# Output of a DFT surrogate (not simulated directly)

* amorphous Co–Zr–B (63 at.% Co, 11 at.% Zr and 26 at.% B): ML-r²SCAN (remark: a learned potential made the glass) dens. 7.87 g cm⁻³
* amorphous Sr63Y37 oxide: ML-r2SCAN+rVV10 (remark: a learned potential made the glass) dens. 4.60 g cm⁻³